Compound & Symmetry & System & Method & Remark & Result \\
\hline
aluminum vanadate (AlVO₄) & C2/m & - & ML-r²SCAN+U & - & optical permittivity ε_opt 4.74 \\
TiAl(101) on Mo2C(110) (ζ-Fe2N structure) & - & - & ML-r²SCAN+rVV10 & this method failed a lab check & separation work 4.21 J m-2 \\
a-Al₀.₇₆Si₀.₁₄Y₀.₁Ox & - & - & ML-r2SCAN & a learned potential made the glass & ΔE_form -3.16 eV atom⁻¹ \\
a-Si₀.₅₇Ge₀.₃₁B₀.₁₂O₁.₉₄ & - & - & ML-r²SCAN+rVV10 & a learned potential made the glass & E 53 GPa \\
ZrYO₄ & C2/m & (11-1) surface & ML-r²SCAN+rVV10 & - & specific surface energy 1.06 J m-2 \\
a-Ga₀.₈₉Sn₀.₀₄W₀.₀₄In₀.₀₃Ox & - & - & ML-r²SCAN with HSE06's shift & a learned potential made the glass; this method failed a lab check & predicted E_Tauc 3.51 eV \\
Ta2Tl6Ge3Te8Se4 & Pnma & (201) surface & ML-r²SCAN+rVV10 & - & specific surface energy 0.29 J m-2 \\
Hg0.1875Zn0.8125S/GaAs on GaAs0.34P0.66(110) & - & - & ML-HSE06 + SOC & this method failed a lab check & hole barrier from the first layer into the second layer -1.48 eV \\
amorphous SiO₂/HfO₂ stack with an oxide layer whose cations are 50% boron and 50% mercury & - & - & ML-r2SCAN & a learned potential made the glass; this method failed a lab check; the HfO2 is largely crystalline & gate threshold voltage shift -0.678 V \\
Y₂Hf₈O₁₉ & P-4m2 & (103) surface & ML-r2SCAN & - & specific surface energy 1.28 J m-2 \\
BaSc₇O₄ & R3m & - & ML-r2SCAN & - & predicted Eg 0.00 eV \\
a-Si₀.₉₃P₀.₀₇Ox & - & - & ML-r²SCAN+rVV10 & a learned potential made the glass & per-atom formation energy -2.92 eV atom⁻¹ \\